ML estimates (not simulated directly)

ML-r2SCAN predicts that Sr2Y2Sc7Al7Cu2 (P31m, no. 157) has a bare plasma frequency ωpl of 1.7 eV.
ML-r2SCAN predicts that BaMg3Al2 intermetallic (C2/m, no. 12) has a bare plasma frequency ωpl of 3.2 eV.
ML-r2SCAN predicts that the hafnium tantalum lead oxide Hf21Ta3Pb7O9 (P1, no. 1) has a bare plasma frequency ωpl of 1.8 eV.
ML-r2SCAN gives Hf9Al11 intermetallic (P-3c1, no. 165) a bare plasma frequency ωpl of 2.4 eV.
ML-r2SCAN predicts that Y2Zr12Au3C12N3 (P63/mmc, no. 194) has a bare plasma frequency ωpl of 2.5 eV.
ML-r2SCAN predicts that ScCdZrZn intermetallic (P4mm, no. 99) has a bare plasma frequency ωpl of 3.1 eV.
ML-r2SCAN gives YMn6Ga6 intermetallic (P42/mcm, no. 132) a bare plasma frequency ωpl of 2.3 eV.
ML-r2SCAN gives the lanthanum rhodium aluminum silicide LaRhAl4Si2 (P4/mmm, no. 123) an intraband plasma energy at the r2SCAN level of 3.5 eV.
ML-r2SCAN predicts that Mg7Sc6C2O6 (Pnma, no. 62) has a bare plasma frequency ωpl of 2.7 eV.
ML-r2SCAN gives La15Sc12Zn3Ni7Au15 (P4/mmm) a bare plasma frequency ωpl of 2.6 eV.
ML-r2SCAN predicts that the lanthanum iron nickel silicide La2FeNiSi2 (P4/nmm, no. 129) has a bare plasma frequency ωpl of 2.0 eV.
ML-r2SCAN gives MnNi6Pt5 intermetallic (Cmmm, no. 65) a bare plasma frequency ωpl of 5.4 eV.
ML-r2SCAN predicts that La3Mg2Ir intermetallic (P-3m1, no. 164) has a bare plasma frequency ωpl of 2.8 eV.
ML-r2SCAN predicts that the calcium manganese germanide Ca2Mn5Ge4 (C2/m, no. 12) has a bare plasma frequency ωpl of 1.6 eV.
ML-r2SCAN predicts that the zirconium silicide Zr8Si (I4/mmm, no. 139) has a bare plasma frequency ωpl of 3.1 eV.
ML-r2SCAN gives Mn5O5N (C2/m, no. 12) an intraband plasma energy at the r2SCAN level of 1.8 eV.